Approximate values from a learned model for known or invented materials:

With ML-r²SCAN+rVV10, we obtain for amorphous Si72Al24Ca4 oxynitride with 45% N (remark: a learned potential made the glass) a mass per unit volume of 2.83 g/cc.